Machine-learning estimates, not calculations

Calculations on Fm-3m ScSe(100) on F-43m LiZnP(110) with ML-estimated r2SCAN+rVV10 (remark: this method failed a lab check: work of separation) yield a work of separation per unit area of 0.93 J m-2.

Calculations on I4/mmm TiGa3(101) on Fm-3m KF(100) with ML-estimated r2SCAN+rVV10 (remark: this method failed a lab check: work of separation) yield a work of separation per unit area of 0.29 J m-2.

Calculations on Cmcm Zr3AlN(001) on C2/m Ti8Se3(20-1) with ML-estimated r2SCAN+rVV10 yield a work of separation per unit area of 3.51 J m-2.

With ML-estimated r2SCAN+rVV10, we obtain for P4/mmm MnGa(001) on I4/mmm NbGa3(101) a work of separation per unit area of 3.44 J m-2.

Calculations on I4/mmm WSi2(101) on Im-3m Ta(110) with ML-estimated r2SCAN+rVV10 yield a work of separation per unit area of 4.61 J m-2.

With ML-estimated r2SCAN+rVV10, we obtain for Fd-3m LiGa(100) on Pm-3m TbZn(100) a work of separation per unit area of 2.08 J m-2.

Calculations on Cmcm HfGe2(010) on R-3m NaTlO2(10-14) with ML-estimated r2SCAN+rVV10 (remark: this method failed a lab check: work of separation) yield a work of separation per unit area of 3.03 J m-2.

With ML-estimated r2SCAN+rVV10, we obtain for Ta(110) on PbF2(110) (fluorite structure) (remark: this method failed a lab check: a work of adhesion's change between two substrates) an interface separation energy of 1.6 J m-2.

With ML-estimated r2SCAN+rVV10, we obtain for Im-3m V(100) on Fm-3m Pb(100) a work of separation per unit area of 2.11 J m-2.

With ML-estimated r2SCAN+rVV10, we obtain for Fd-3m Ti2C(100) on Fddd TiGe2(010) a work of separation per unit area of 2.6 J m-2.

Calculations on Pm-3m LiTl(100) on Imm2 Cu2SnTe3(010) with ML-estimated r2SCAN+rVV10 yield a work of separation per unit area of 1.14 J m-2.

With ML-estimated r2SCAN+rVV10, we obtain for P6/mmm LaGa2(10-12) on Pmmn Cu3Sn(001) a work of separation per unit area of 1.98 J m-2.

Calculations on P6_3/mmc PtSb(10-10) on Fm-3m Pt(111) with ML-estimated r2SCAN+rVV10 yield a work of separation per unit area of 2.43 J m-2.

Calculations on P4/mbm YB4(110) on P6_3/mmc Ta2AlC(0001) with ML-estimated r2SCAN+rVV10 yield a work of separation per unit area of 4.54 J m-2.

Calculations on Cmc2_1 Ge2ON2(110) on Pbcn MgNb2O6(100) with ML-estimated r2SCAN+rVV10 yield a work of separation per unit area of 1.71 J m-2.

With ML-estimated r2SCAN+rVV10, we obtain for P2_13 CoSi(111) on P-3m1 PtSe2(0001) a work of separation per unit area of 2.18 J m-2.

Calculations on Al3Sc(111) deposited on rock salt-type NaF(001) with ML-estimated r2SCAN+rVV10 (remark: this method failed a lab check: a work of adhesion's change between two substrates) yield an interface separation energy of 0.39 J m-2.

With ML-estimated r2SCAN+rVV10, we obtain for I41/a SrWO4(112) on I41/a SrZnF4(112) a work of separation per unit area of 1.18 J m-2.

Calculations on P6_3/mmc Hf(10-10) on I4/mmm Ba2PbO4(001) with ML-estimated r2SCAN+rVV10 (remark: this method failed a lab check: work of separation) yield a work of separation per unit area of 3.11 J m-2.

With ML-estimated r2SCAN+rVV10, we obtain for P6_3/mmc NiSb(10-10) on Pnma IrSi(101) a work of separation per unit area of 1.63 J m-2.

With ML-estimated r2SCAN+rVV10, we obtain for Fm-3m CoSi2(110) on Fm-3m ZrB12(110) a work of separation per unit area of 3.94 J m-2.

With ML-estimated r2SCAN+rVV10, we obtain for P4/nmm CaHBr(001) on Pnma Sb2S3(100) a work of separation per unit area of 0.19 J m-2.

Calculations on P6_3/mmc AuSn(10-11) on Pmn2_1 Ag3PS4(100) with ML-estimated r2SCAN+rVV10 (remark: this method failed a lab check: work of separation) yield a work of separation per unit area of 0.79 J m-2.

Calculations on P63/mmc Nb2AlC(0001) on I4/mcm CoSn2(101) with ML-estimated r2SCAN+rVV10 yield a work of separation per unit area of 3.46 J m-2.